Estimates, from a fitted model

Columns: ML-estimated volume per atom [Å³]; ML-estimated CTE [10⁻⁶/K]; ML-estimated highest zone-centre phonon frequency [wavenumbers]; ML-estimated formation energy [eV/at.]
KSIO3, 21.6 34.9 1142 -1.6
Ni2Sr2ClF7, 14.29 16.9 523 -3.1
Rb2PbSe2S8, 27.7 24.7 453 -0.48
Xe0.94Sn0.06, 55.4 47.6 131 -0.50
I-4c2 CePd4Si2, 16.74 12.5 358 -0.9
HoCsSe2, 31.8 16.0 180 -2.0
MgH5C4SO3F3, 10.77 24.8 3015 -1.2
CdTl0.7Cu1.3Se2, 22.9 14.1 208 -0.41
Zr5Al2.45Si0.55, 20.0 10.0 406 -0.57
Mo3Sc2KO12, 16.36 13.5 959 -2.6
CsHgH9C6N6, 12.29 26.7 3342 0.04
Al5In3O12, 10.36 6.5 780 -2.9
Al3LuSr2O8, 14.15 7.1 886 -3.5
Cs2PBiSeO8, 18.39 21.5 1085 -1.8
Ba2H3Au2BrF18, 14.90 28.3 1311 -1.9
Ag2Mn, 16.94 21.9 186 0.02
K4WSe3O14, 16.38 34.4 977 -1.5
PdSbP, 19.70 10.1 362 -0.41
Fe2Bi2Ba2As4O, 23.6 15.2 361 -0.8
Sn0.7Ge0.3I4, 44.4 29.8 229 -0.37
SnHfNaF7, 14.52 20.4 584 -3.3
Sr0.8Ba0.2HfO3, 13.88 7.3 792 -3.7
Immm Nd2CaNiS5, 21.2 13.9 368 -1.9
CdH8N4Cl2, 10.24 25.7 2995 -0.36
FeI3N4Se4, 27.5 25.6 1049 0.21
PdBiSr, 27.0 17.8 162 -0.8
Cd4SiTeO7Cl2, 15.83 12.9 915 -1.7
Gd2Si2Bi4Se2O17, 14.17 9.7 934 -2.1
Nb4Sm2Sr3S16, 22.4 13.4 426 -1.7
YbGeTa0.05Bi0.95O5, 13.70 7.3 837 -2.4
ZnSrGeSe4, 26.8 14.1 301 -1.1
Ag8Ge3C8S14, 20.3 15.7 1337 0.02